Estimates, from a fitted model

# ML-estimated lattice constant a [Å]; ML-estimated atomic volume [Å^3]
tetragonal Pt$_{0.28}$Ca$_{0.72}$O (P4$_{2}$/mmc) is 5.94 13.36
cubic Cd$_{3}$V$_{4}$PrO$_{12}$ (Im$\bar{3}$) is 8.8 11.29
cubic Co$_{0.08}$Pt$_{0.92}$ (Fm$\bar{3}$m) is 6.5 14.78
trigonal Zr$_{0.99}$Hf$_{0.01}$S$_{0.97}$Se$_{1.03}$ (P$\bar{3}$m1) is 3.72 23.9
rhombohedral NiFeLa$_{2}$O$_{6}$ (R$\bar{3}$c) is 5.47 11.68
rhombohedral AgVN$_{2}$ (R$\bar{3}$m) is 3.20 11.59
hexagonal RhI$_{3}$O$_{9}$ (P6$_{3}$) is 9.3 14.61
cubic Ta$_{0.39}$Nb$_{0.61}$C (Fm$\bar{3}$m) is 4.24 10.99
P-62m Ce6FeBi2 is 9.4 30.5
tetragonal Na$_{1.55}$Al$_{0.98}$Si$_{0.45}$Ga$_{0.014}$ (P4/nmm) is 6.9 23.9
cubic InTe$_{2}$Tm (Fm$\bar{3}$m) is 5.24 32.0
trigonal Cr$_{2}$K$_{2}$PHO$_{10}$ (P3$_{1}$) is 8.3 14.85
tetragonal NiZnF$_{4}$ (I4$_{1}$md) is 5.14 11.28
hexagonal Ag$_{6}$Rb$_{4}$S$_{5}$ (P$\bar{6}$2c) is 9.4 26.5
rhombohedral InSbF$_{6}$ (R$\bar{3}$) is 7.5 15.97
cubic Ho$_{2}$O$_{7}$Tc$_{2}$ (Fd$\bar{3}$m) is 9.8 12.03
P42/mcm Cs2TiAg2Se4 is 6.21 30.1
trigonal AgMgLaAs$_{2}$ (P$\bar{3}$m1) is 4.42 23.5
P-6m2 FeTe8Mo3 is 4.11 25.0
trigonal AgMgNdP$_{2}$ (P$\bar{3}$m1) is 4.27 21.3
tetragonal SnFeCa (P4/nmm) is 4.51 22.8
cubic Fe$_{21}$Gd$_{2}$B$_{6}$ (Fm$\bar{3}$m) is 10.6 11.34
cubic AgYCs$_{2}$Br$_{6}$ (Fm$\bar{3}$m) is 11.6 35.1
P312 NaZnAu3C6N6 is 7.2 18.43